ML estimates for materials that may not exist (not calculations).

Sc2Ag2Se3S [No. 5] | ML-HSE06 | refractive index anisotropy (Δn): 0.099